Within ML-DFT (r2SCAN), monoclinic Mn5Ru (space group C2/m) is found to have a density of states at the Fermi level of 0.60 per eV per atom.
orthorhombic Cs3Ca2GaAg2Ir2 (space group Ibam) was studied in ML-DFT (r2SCAN), where its density of states at the Fermi level equals 0.49 per eV per atom.
Ni8RuSe8 (space group Fm-3m) was studied in ML-DFT (r2SCAN), where its density of states at the Fermi level equals 0.7 per eV per atom.
Within ML-DFT (r2SCAN), ScZr5Ru6 (space group Cmmm) is found to have a density of states at the Fermi level of 0.23 per eV per atom.
rhombohedral MgPt2Al4 (space group R-3m) was studied in ML-DFT (r2SCAN), where its density of states at the Fermi level equals 0.32 per eV per atom.
Within ML-DFT (r2SCAN), tetragonal Ba6Si2Ga (space group P4_2/mnm) is found to have a density of states at the Fermi level of 0.39 per eV per atom.
Within ML-DFT (r2SCAN), Sr3Y4In4Ge2As4 (space group Fmmm) is found to have a density of states at the Fermi level of 0.32 per eV per atom.
Within ML-DFT (r2SCAN), cubic LuIr4Cu (space group F-43m) is found to have a density of states at the Fermi level of 1.0 per eV per atom.
Within ML-DFT (r2SCAN), MnSi (space group C2/m) is found to have a density of states at the Fermi level of 0.36 per eV per atom.
monoclinic Ti3CO3 (space group P2_1/m) was studied in ML-DFT (r2SCAN), where its density of states at the Fermi level equals 0.26 per eV per atom.
cubic Y5Zr12Sn2Sb19 (space group F-43m) was studied in ML-DFT (r2SCAN), where its density of states at the Fermi level equals 0.37 per eV per atom.
TiSnSe2 (space group R-3m) was studied in ML-DFT (r2SCAN), where its density of states at the Fermi level equals 0.55 per eV per atom.
tetragonal MgTaFe2 (space group P4/mmm) was studied in ML-DFT (r2SCAN), where its density of states at the Fermi level equals 0.62 per eV per atom.
Within ML-DFT (r2SCAN), orthorhombic Ta2SiB2 (space group Pmmn) is found to have a density of states at the Fermi level of 0.20 per eV per atom.
Within ML-DFT (r2SCAN), orthorhombic Nb2V3Al (space group Pbcn) is found to have a density of states at the Fermi level of 0.9 per eV per atom.
tetragonal YAsS (space group P4/nmm) was studied in ML-DFT (r2SCAN), where its density of states at the Fermi level equals 0.10 per eV per atom.
orthorhombic Y3Ga (space group Pmmm) was studied in ML-DFT (r2SCAN), where its density of states at the Fermi level equals 0.7 per eV per atom.
monoclinic Sr2Au2Si (space group C2/c) was studied in ML-DFT (r2SCAN), where its density of states at the Fermi level equals 0.30 per eV per atom.
tetragonal Ba3Mg3Sn6Pt10Rh (space group I-4m2) was studied in ML-DFT (r2SCAN), where its density of states at the Fermi level equals 0.45 per eV per atom.
tetragonal Pa5Fe3 (space group I4/mcm) was studied in ML-DFT (r2SCAN), where its density of states at the Fermi level equals 1.3 per eV per atom.
monoclinic Ta2FeNi6 (space group C2/m) was studied in ML-DFT (r2SCAN), where its density of states at the Fermi level equals 0.7 per eV per atom.
orthorhombic AlZrNiCu (space group Amm2) was studied in ML-DFT (r2SCAN), where its density of states at the Fermi level equals 0.54 per eV per atom.
WSi (space group Cmcm) was studied in ML-DFT (r2SCAN), where its density of states at the Fermi level equals 0.36 per eV per atom.
tetragonal Nb10Co6Ge5B6 (space group I4_1/amd) was studied in ML-DFT (r2SCAN), where its density of states at the Fermi level equals 0.42 per eV per atom.
Within ML-DFT (r2SCAN), orthorhombic La3N4Ge4 (space group Immm) is found to have a density of states at the Fermi level of 0.20 per eV per atom.
Within ML-DFT (r2SCAN), trigonal Hf2NbCo8B (space group P3m1) is found to have a density of states at the Fermi level of 0.7 per eV per atom.
Within ML-DFT (r2SCAN), Ti6FeBe2 (space group P-62m) is found to have a density of states at the Fermi level of 1.0 per eV per atom.
Within ML-r2SCAN+U, trigonal Fe2AlO6 (space group P-31m) is found to have a density of states at the Fermi level of 0.30 per eV per atom.
Within ML-DFT (r2SCAN), orthorhombic Hf2Ti5As (space group Pbam) is found to have a density of states at the Fermi level of 0.9 per eV per atom.
Within ML-DFT (r2SCAN), rhombohedral Y7Si2AgTe6 (space group R32) is found to have a density of states at the Fermi level of 0.38 per eV per atom.
PdSbSe4 (space group C2/m) was studied in ML-r2SCAN+rVV10, where its density of states at the Fermi level equals 0.54 per eV per atom.
Within ML-DFT (r2SCAN), LaMg3Fe (space group P21/m) is found to have a density of states at the Fermi level of 0.56 per eV per atom.